- Ag(111) bonded to orthorhombic perovskite-structured NaTaO$_{3}$(010): ML-r2SCAN+rVV10 (remark: this method failed a lab check) ideal work of separation (W$_{sep}$) 0.52 J m⁻²
- orthorhombic B4 Er1 Mo1(211) surface [Pbam], from the bulk band edges: ML-r2SCAN meta-GGA (remark: 4f levels left out) ionization potential (IP) 4.34 eV